Every entry in this file is a machine-learned estimate of what the listed functional would return, not a calculated or measured result. Some random noise has been added.

Estimated binding energy (neutral pair from neutral constituents, positive = bound) for a complex of Fe at an interstitial site and Sr on the In site in monoclinic InGaZnO4 (P2/m, No. 10, alloy in an ordered configuration) (surrogate DFT-HSE06): 2.7 eV.
For the Eb (neutral defects, > 0 is attractive) of an arsenic-for-nitrogen substitution next to a silicon-for-gallium substitution in wurtzite gallium mononitride (P6₃mc), surrogate DFT-HSE06 yields 0.21 eV.
For Ru on C's site next to interstitial Zn in C (Fd-3m), the binding energy (positive if they attract) (between neutral defects) expected from surrogate DFT-HSE06 is 4.0 eV.
With the surrogate DFT-HSE06 functional, the pairing energy (neutral pair from neutral constituents, positive if bound) for an antimony dopant on an oxygen site next to a boron dopant on a nitrogen site in sinoite (disilicon dinitride oxide) works out to 2.3 eV.
The table lists the surrogate DFT-HSE06 pair binding energy (neutral defects, positive means attraction) for Se on C's site next to interstitial vanadium in 3C-SiC (F-43m) as about -0.2 eV.
With the surrogate DFT-HSE06 functional, the binding energy (positive if they attract) (between neutral defects) for Cuᵢ-Sᵢ in monoclinic gallium sesquioxide works out to 2.34 eV.
